# Approximate values from a learned model for known or invented materials (not calculations)

## amorphous Si81Sc19 oxide
ML-r2SCAN meta-GGA results
remark: a learned potential made the glass
ΔE_form: -3.03 eV atom⁻¹